K2FeCu2GeTe6 (space group Fmmm) / ML-r2SCAN+rVV10 (remark: without LO-TO splitting) / top zone-centre optical mode: 255 cm⁻¹
NaMg₄Te₄I (space group P2₁3) / ML-r2SCAN+rVV10 (remark: without LO-TO splitting) / top zone-centre optical mode: 298 cm⁻¹
CaYZnSbO₆ (space group Pc) / ML-r2SCAN+U (remark: without LO-TO splitting) / top zone-centre optical mode: 698 cm⁻¹
NiTiMoO₆ (space group P1̄) / ML-r2SCAN+U (remark: without LO-TO splitting) / top zone-centre optical mode: 862 cm⁻¹